These calculated values have been blurred a little, so none is exact.

For Sb in place of Ge or Si at the interface of Si0.5Ge0.5 on Ge(001) (0.78×10¹⁴ per cm²) (remark: the alloy is an ordered stand-in), the E_seg (from bulk Ge) at the approximate DFT (r2SCAN) level of theory is about -0.02 eV.
Within approximate r2SCAN+rVV10 with HSE06 band edges, the CBM of the film relative to the substrate for Pnma Sb2S3(100) on Pnma YScO3(001) comes to about -2.56 eV.
Note on Sn on Hf's site next to interstitial Cu in monoclinic HfO2 (P21/c) (remark: some electrons of Sn_Hf–Cu_i(-3) may be the host's own; the host may rearrange around Sn_Hf–Cu_i(-3)): E_bind for n-type limit, E_F = E_c (energy released on pairing) with approximate hybrid DFT (HSE06) is -0.10 eV.
For F as an interstitial at the interface of Si0.5Ge0.5 on Si(110) (1.19×10¹⁴ per cm²) (remark: the alloy is an ordered stand-in), the E_seg (from bulk Si) expected from approximate hybrid DFT (HSE06) is -0.06 eV.
Approximate DFT (r2SCAN) energy of the lowest-lying structure found with net charge +4 and pair distance 4.71 Å, referenced to the closest pair for a vacancy of O next to a vacancy of O in rutile SnO2 (P42/mnm) (remark: v_O–v_O(+4) may not be converged): 0.13 eV.
The approximate r2SCAN+rVV10 with HSE06 band edges data give the CBM of the film relative to the substrate for R-3c Fe2O3(01-12) on P63/mmc MoS2(0001) as about 0.6 eV.
If you need the segregation energy relative to the bulk for Ga substituting for Ge in plane 4 (site 3, 1 Ge and 3 Si neighbors) at the a-Ti0.50(Si,Ge)0.50/Si0.5Ge0.5 interface, sample 4, approximate r2SCAN (Ansatz, on VASP's structure) gives about -0.46 eV.
When a Σ13(510) grain boundary in Mo with S in hole 1 and O for its tight atom is treated with approximate DFT (r2SCAN), the segregation energy per defect is about -2.20 eV.
Applied to the Cu Σ5(310) GB with two O interstitials (sites 1 and 2), approximate DFT (r2SCAN) gives the segregation energy per defect as about -1.6 eV.
In the case of Au diffusing interstitially in monoclinic zirconium oxide (singly negative) (remark: The r2SCAN search in 96 sites also met a path whose top is at only about 1.3 eV), the migration barrier ΔE_m in all three dimensions (upper limit) from approximate DFT (r2SCAN) is about 3.1 eV.
The energy barrier for three-dimensional migration obtained with approximate hybrid DFT (HSE06) for Na migration by the interstitial mechanism in C (Fd-3m, diamond-cubic, charge +1) is 2.0 eV.
Going by approximate DFT (r2SCAN), the energy barrier for three-dimensional migration for migration of the Ga_Ta–V_Ta pair in rock-salt tantalum(IV) carbide (remark: The lowest form has the vacancy as far from the guest as the definition allows, so they may repel, and be kept together only by the definition) should be about 5.3 eV.
We consider P diffusing interstitially in rutile tin(IV) oxide (triply positive) (remark: At the lowest form or the saddle a carrier is only weakly bound, and spreads over much of the supercell), for which the approximate DFT (r2SCAN) migration energy barrier along the [0 0 1] direction is about 1.7 eV.
